Predictions of a model fitted to DFT for materials that may not exist (not calculations)

Crystal, Theory, Remark, ΔE_f [eV per atom]
amorphous 48.5Al2O3·48.5SiO2·3Sc2O3, ML-r²SCAN, a learned potential made the glass, -3.07
amorphous As77Sb23, ML-r²SCAN+D3, a learned potential made the glass, 0.02
amorphous Si0.74Al0.16Ca0.1O0.91N0.607, ML-r²SCAN, a learned potential made the glass, -2.18
amorphous Y54Sr29Ag17 oxide, ML-r²SCAN, a learned potential made the glass, -2.87
amorphous Si16As14Te70, ML-r²SCAN+D3, a learned potential made the glass, 0.07
amorphous Al48Se38Y14 oxynitride with 30% N, ML-r²SCAN, a learned potential made the glass, -2.18
amorphous As84Sc16 oxynitride with 28% N, ML-r²SCAN, a learned potential made the glass, -1.63
amorphous Si9As18S73, ML-r²SCAN+D3, a learned potential made the glass, -0.17
amorphous Sb7S93, ML-r²SCAN+D3, a learned potential made the glass, 0.02
amorphous Ga19S7Se74, ML-r²SCAN+D3, a learned potential made the glass, -0.20
amorphous Si14S86, ML-r²SCAN+D3, a learned potential made the glass, -0.23
amorphous Al40Mg36Si14Ti10 oxide, ML-r²SCAN, a learned potential made the glass, -3.03
amorphous Ge18Te82, ML-r²SCAN+D3, a learned potential made the glass, 0.09
amorphous Ga0.86Ta0.14O1.362N0.186, ML-r²SCAN, a learned potential made the glass, -2.17
amorphous Si75Ti19Ta6 oxide, ML-r²SCAN, a learned potential made the glass, -2.95
amorphous As13Sb46Se41, ML-r²SCAN+D3, a learned potential made the glass, -0.08
amorphous Ge23As18Se59, ML-r²SCAN+D3, a learned potential made the glass, -0.11
amorphous Ge9As26Te24Se41, ML-r²SCAN+D3, a learned potential made the glass, -0.01
amorphous Si77Al23 oxynitride with 12% N, ML-r²SCAN, a learned potential made the glass, -2.67
amorphous Sb76Ta21Ti3 oxide, ML-r²SCAN, a learned potential made the glass, -2.00
amorphous 74.2SiO2·22.7TiO2·3.1La2O3, ML-r²SCAN, a learned potential made the glass, -3.00
amorphous Si0.89Mg0.11O0.985N0.604, ML-r²SCAN, a learned potential made the glass, -2.11
amorphous As33Te67, ML-r²SCAN+D3, a learned potential made the glass, 0.12
amorphous Ga13Ge41Si6Te40, ML-r²SCAN+D3, a learned potential made the glass, -0.02